Estimates, from a fitted model

# ML-estimated ΔH_f [eV/atom]; ML-estimated melting point [K]; ML-estimated modulus of elasticity [gigapascals]; ML-estimated shear modulus G [GPa]
VTe₃ is -0.31 1049 42.0 16.4
DyGeO₄ is -2.86 1990 166 62
NaTe is -0.80 820 21.9 8.6
Lu6S2Cl4 is -1.98 1630 80 31.5
P21/c Na3ScH6 is -0.38 824 54 22.8
VNO is -1.54 1419 156 62
AlFe₂ is -0.21 1604 194 76
Y₃CBr₅ is -1.84 1223 36.5 14.4
Cs₂KBBr₆ is -1.60 690 13.4 5.2
tricalcium diphosphide (Ca₃P₂) is -1.28 1817 64 25.8
K₂NaLaCl₆ is -2.43 924 23.6 9.2
Re₂WO₆ is -1.72 1822 280 110
Pd₃B₀.₇₅P₀.₂₅ is -0.30 1382 144 51
beryllium selenate (BeSeO₄) is -1.54 912 67 28.8
P4/mnc K5Tl3F14 is -2.45 860 35.5 13.6
Pr₂Te₂O is -2.42 1787 68 26.3
NaNdSe₂ is -1.90 1649 60 24.0
orthorhombic Sc₃OsO₇ (Cmcm) is -3.00 2014 224 88
YGa₄Pt is -0.68 1215 127 48.2
hexagonal In₉KP₂ (P6/mmm) is -0.18 625 38.5 14.6
Na₆O₁₃ is -0.89 637 36.8 13.9
C2/m H2Si6O13 is -2.80 1062 120 49.1
hexagonal LaGa₃ (P6₃/mmc) is -0.59 1395 100 38.8
Y2Zn2O5 is -2.97 2042 155 57